Please note that all values here are machine-learned estimates of the indicated method's results, not actual calculations or measurements. Some random noise has been added.

[estimated HSE06 hybrid DFT] The pairing energy (energy released on pairing) for neutral pair from neutral constituents for Ca on Si's site next to O on Ge's site in zinc-blende SiGe (F-43m, an ordered alloy) is 3.6 eV.
This section concerns Cd on Ge's site next to H on Si's site in zinc-blende SiGe (F-43m, an ordered alloy), whose binding energy (positive if they attract) (between neutral defects) in estimated HSE06 hybrid DFT is 1.9 eV.
As for the vacancy-centred InAs3V cluster in Si, the total binding energy (fully separated minus clustered, neutral charge states throughout) with estimated HSE06 hybrid DFT comes out at 6.7 eV.
Within estimated HSE06 hybrid DFT, the association energy (energy cost of separating the pair) for neutral pair from neutral constituents for a pair made of substitutional Sc on the Ge site and a S interstitial defect (Sc_Ge–S_i) in zinc blende Si0.5Ge0.5 (modeled as an ordered alloy) comes to 2.0 eV.
Going by estimated HSE06 hybrid DFT, the binding energy (positive if they attract) (between neutral defects) for a vacancy of Si next to Ca on Ge's site in zinc-blende SiGe (F-43m, an ordered alloy) should be about 3.1 eV.
[estimated HSE06 hybrid DFT] The interstitial trapping energy for a single CV defect in diamond-cubic germanium (No. 227) with one Ni atom in an interstitial position attached (remark: all defects neutral) is 3.4 eV.
For the Cu(Ge)-V(Ge) complex in diamond-cubic Ge, the estimated HSE06 hybrid DFT E_b (positive = bound) for neutral pair from neutral constituents is 0.8 eV.
The predicted complex binding energy (isolated defects minus complex) for neutral pair from neutral constituents for the complex formed by a rhenium substitutional on germanium and a palladium interstitial in zinc-blende Si$_{0.5}$Ge$_{0.5}$ (alloy with ordered site occupancy), using estimated HSE06 hybrid DFT, is about 1.6 eV.
For a system consisting of Mn at an interstitial site added to a monovacancy with one Mg substituted in its first shell in germanium (Ge) (remark: all defects neutral), the estimated HSE06 hybrid DFT stepwise interstitial binding energy is 2.50 eV.
Using estimated HSE06 hybrid DFT, we find that the association energy (positive = bound) for neutral pair from neutral constituents for the Re–Zr complex (Re_Si–Zr_Ge) in zinc-blende Si0.5Ge0.5 (F-43m, ordered alloy phase) is 2.6 eV.
Question: For an interstitial Au atom trapped by a complex of one vacancy and two S on adjoining lattice sites in Si, what is the capture energy (drop in energy on adding one neutral interstitial to the neutral cluster) in estimated HSE06 hybrid DFT? Answer: 3.8 eV.
Estimated HSE06 hybrid DFT predicts the association energy for neutral pair from neutral constituents (positive = bound) for interstitial C next to interstitial Zr in diamond cubic Si (Fd-3m) to be 1.74 eV.
Here the trap binding energy (last interstitial only, all species neutral, positive if trapped) for Si-I containing an interstitial S atom attached to the vacancy-dopant cluster GaV is given by estimated HSE06 hybrid DFT as about 5.56 eV.
